Rough figures, taken from calculations and perturbed at random.

Note that the approximate r²SCAN lowest energy found relative to the nearest pair (charge -2, 4.37 Å apart) for a Ca dopant on an Al site neighboring a Be dopant on an Al site (Ca_Al–Be_Al) in 2H-aluminum nitride is about 0.07 eV.
At the approximate r²SCAN level, the lowest energy found relative to the nearest pair (charge 0, 4.16 Å apart) for a Si dopant on a Sc site neighboring a N dopant on an O site (Si_Sc–N_O) in bixbyite scandium oxide is about 0.66 eV.
The lowest energy found relative to the nearest pair (charge -2, 3.88 Å apart) obtained with approximate r²SCAN for C on O's site next to Hf on Zr's site in monoclinic ZrO2 (P21/c) is about -0.21 eV.
Turning to a Sc dopant on a Ga site neighboring a C dopant on a N site (Sc_Ga–C_N) in wurtzite gallium nitride (P6_3mc), the approximate r²SCAN lowest energy found relative to the nearest pair (charge -1, 3.73 Å apart) amounts to -0.6 eV.
